Surrogate-model predictions

Formula & Space group & Case & Functional & Remark & Result \\
\hline
wurtzite GaN & P6$_{3}$mc, hexagonal & Nb–F defect pair ($\mathrm{Nb_{Ga}}$–$\mathrm{F_{N}}$) & surrogate HSE06 & shallow levels aren't counted & (+1/+2) double donor level above the valence band 2.35 eV \\
c-Si & - & Cu–As defect pair ($\mathrm{Cu_{i}}$–$\mathrm{As_{Si}}$) & ML-predicted HSE06 & shallow levels aren't counted & (0/+1) donor level above the valence band 0.76 eV \\
α-quartz SiO$_{2}$ & P3$_{2}$21, trigonal & N–Sn defect pair ($\mathrm{N_{i}}$–$\mathrm{Sn_{Si}}$) & ML-predicted HSE06 & shallow levels aren't counted & (+1/+2) double donor level above the valence band 0.79 eV \\
4H-SiC & P63mc & Ga on C's site next to Ga on C's site & ML-HSE06 & shallow levels aren't counted & (-2/-1) double acceptor level above the valence band 2.17 eV \\
rutile GeO2 & P42/mnm & C on O's site next to Mo on Ge's site & ML-estimated HSE06 & shallow levels aren't counted & (+6/+8) transition level above the valence band 0.14 eV \\
zinc-blende InP & F-43m & Si on P's site next to Zn on In's site & estimated HSE06 & shallow levels aren't counted & (0/+1) donor level above the valence band 0.1 eV \\
monoclinic HfO$_{2}$ & P2$_{1}$/c, monoclinic & Mg–Li defect pair ($\mathrm{Mg_{Hf}}$–$\mathrm{Li_{Hf}}$) & ML-predicted HSE06 & shallow levels aren't counted & (-5/-3) transition level above the valence band 2.49 eV \\
HfZrO4 & Pc & Re on Hf's site next to Sr on Hf's site, an ordered alloy & surrogate HSE06 & shallow levels aren't counted & (-5/-4) transition level above the valence band 5.35 eV \\
m-ZrO$_{2}$ & - & Ni–H defect pair ($\mathrm{Ni_{i}}$–$\mathrm{H_{i}}$) & ML-estimated HSE06 & shallow levels aren't counted & (+1/+2) double donor level above the valence band 2.85 eV \\
bixbyite In$_{2}$O$_{3}$ & Ia$\bar{3}$, cubic & F–Ag defect pair ($\mathrm{F_{i}}$–$\mathrm{Ag_{In}}$) & ML-estimated HSE06 & shallow levels aren't counted & (-3/-2) triple acceptor level above the valence band 2.04 eV \\
zinc blende CdTe & - & Ni–As defect pair ($\mathrm{Ni_{i}}$–$\mathrm{As_{Te}}$) & surrogate HSE06 & shallow levels aren't counted & (-1/0) acceptor level above the valence band 0.85 eV \\
HfSiO4 & I41/amd & La on Si's site next to interstitial H & ML-estimated HSE06 & shallow levels aren't counted & (-2/0) transition level above the valence band 5.25 eV \\
diamond-cubic Ge & - & Fe–P defect pair ($\mathrm{Fe_{i}}$–$\mathrm{P_{Ge}}$) & surrogate HSE06 & shallow levels aren't counted & (+1/+2) double donor level above the valence band 0.14 eV \\
tetragonal rutile SnO$_{2}$ & - & O–Ag defect pair ($\mathrm{O_{i}}$–$\mathrm{Ag_{Sn}}$) & estimated HSE06 & shallow levels aren't counted & (-2/-1) double acceptor level above the valence band 2.16 eV \\
MgO & Fm$\bar{3}$m, cubic & Nb–Li defect pair ($\mathrm{Nb_{Mg}}$–$\mathrm{Li_{Mg}}$) & surrogate HSE06 & shallow levels aren't counted & (+1/+2) double donor level above the valence band 2.98 eV \\
2H-MoS$_{2}$ & - & Zn–Be defect pair ($\mathrm{Zn_{Mo}}$–$\mathrm{Be_{Mo}}$) & estimated HSE06 & shallow levels aren't counted & (-3/-2) triple acceptor level above the valence band 1.07 eV \\